formula, symmetry, method, bulk modulus [GPa]
lanthanum platinum antimonide La₂PtSb₂, I4̄2d, ML-r2SCAN+rVV10, 75
intermetallic WLa₄, R3̄m, ML-r2SCAN+rVV10, 33
Sc5As2S, Pnma, ML-DFT-r2SCAN, 92
chromium manganese tantalum oxide Cr₂MnTaO₆, Pmmn, ML-r2SCAN+U, 185
intermetallic MgCu₆Ga₆, Immm, ML-DFT-r2SCAN, 111
intermetallic Y₂IrPdIn₄, Amm2, ML-DFT-r2SCAN, 96
O₄SSr₂W, P1̄, ML-DFT-r2SCAN, 68
intermetallic PtBi₂, P3̄m1, ML-r2SCAN+rVV10, 59